Estimates, from a fitted model

ML-estimated Debye temperature [kelvin]:
Pmn21 ScTaCo2Sb2 is 376
YbIrAs is 213
GeMo<sub>2</sub>C is 433
Te<sub>0.03</sub>V<sub>0.97</sub> is 398
AlMgGe<sub>14</sub> is 322
Sr<sub>2</sub>AgGe is 220
Ag1.95Cu0.04S is 152
Cr<sub>2</sub>CS is 559